Rough figures, taken from calculations and perturbed at random

[approximate HSE] wurtzite gallium(III) nitride, Al_Ga–V_N complex: binding energy (positive if they attract) (Al_Ga(0) + v_N(+1) → Al_Ga–v_N(+1)) = -0.87 eV